compound & space group & functional & result \\
\hline
Sr3Y2Ge3O12 & No. 142 & ML-r²SCAN & D_calc 5.12 g/cc \\
Au2MnAl & No. 225 & ML-r²SCAN & optical dielectric constant (imaginary part, 633 nm) 9.8 \\
CdSe/ZnSe0.4375Te0.5625 on InP(001) & - & ML-HSE06+SOC & estimated E_g(ZnSe0.4375Te0.5625) 1.94 eV \\
Rb2Ag2BaCl6 & No. 8 & ML-r²SCAN+SOC & conduction-band spin-splitting coefficient α 0.0677 eV Å \\